Surrogate-model predictions

CuAu (110)/strontium fluoride (110) junction by ML-r²SCAN+rVV10 (remark: this method failed a lab check: work of separation) => interface separation energy 0.49 J/m²
HoRh (110)/platinum (100) junction by ML-r²SCAN+rVV10 => interface separation energy 4.6 J/m²
SrPd2 (100)/bismuth (0001) junction by ML-r²SCAN+rVV10 => interface separation energy 1.4 J/m²
zirconium monosilicide (010)/lanthanum fluorosulfide (001) junction by ML-r²SCAN+rVV10 (remark: this method failed a lab check: work of separation) => interface separation energy 0.57 J/m²